We used a machine-learned model to estimate what the named method would give for every value below; these are not calculations or measurements. Some random noise has been added.

In this work, the interstitial trapping energy (energy before capture minus energy after, neutral charge states throughout) for a vacancy with three P on neighbouring lattice sites in Ge (Fd-3m) after capturing the Ta interstitial at the ML-estimated HSE06 level is 3.5 eV.
For a defect pair in SiGe, ordered as zinc blende (the real alloy is random) with Na occupying one Ge site next to one Cd atom in place of a host Si atom, we find the ML-estimated HSE06 neutral-pair binding energy to be 1.4 eV.
Estimated neutral-interstitial binding energy for silicon containing a single Ag interstitial attached to a dopant-vacancy complex of composition B3V (ML-estimated HSE06): 4.0 eV.
The value we adopt for the ML-estimated HSE06 pair binding strength (energy by which the neutral pair lies below its separate neutral constituents) of Al occupying one Ge site with one Nb atom in place of a host Ge atom as its nearest neighbour in Ge (Fd-3m) is about 0.2 eV.
According to ML-estimated HSE06, the interstitial detachment energy (cost of moving the added interstitial far from the cluster, all species neutral) for interstitial H bound to a vacant site bordered by three Te in substitutional positions in silicon equals 2.6 eV.
For reference, the ML-estimated HSE06 stepwise interstitial binding energy for one Pd atom in an interstitial position bound to a monovacancy with four Zn substituted in its first shell in germanium (remark: all defects neutral) is 2.1 eV.
Applied to the nearest-neighbour configuration of an interstitial Mo atom and interstitial Mn in Ge (Fd-3m), ML-estimated HSE06 gives the complex binding energy (sum of the two neutral formation energies minus that of the neutral pair) as 1.97 eV.
Note on the Cr interstitial immediately neighbouring one N atom in place of a host Si atom in Si (Fd-3m) (remark: all defects neutral): defect-defect binding energy with ML-estimated HSE06 is 1.7 eV.
